compound; symmetry; theory; reflectance below the gap
CuMn2TeO6; Pnnm; ML-HSE06; 0.125
ordered MgTe0.25Se0.5S0.25; No. 121; ML-r2SCAN; 0.125
ordered ZnGeSb1.5P0.5; No. 5; ML-r²SCAN and r²SCAN+rVV10; 0.364
Ba2SbAlTe5; No. 36; ML-r²SCAN and r²SCAN+rVV10; 0.253
CaLaAgTe3; No. 2; ML-r²SCAN and r²SCAN+rVV10; 0.235
Sr5MgO6; C2/m; ML-r2SCAN; 0.093
TiLaAuBr2S; No. 63; ML-HSE06; 0.201
MgPaUO6; No. 163; ML-HSE06; 0.115
LaGdFe2O6; Pm; ML-HSE06; 0.152
Y2Pd2O7; No. 227; ML-HSE06; 0.192
CaAlAsO; No. 186; ML-r2SCAN; 0.172
orthorhombic SrCuO2; -; ML-HSE06; 0.118
HoAgTe2; No. 113; ML-HSE06; 0.256
C14H10O6Pu; No. 12; ML-HSE06; 0.076
Ta2Bi3PbClO10; No. 62; ML-HSE06; 0.152
YSeO4; No. 15; ML-PBEsol+U; 0.104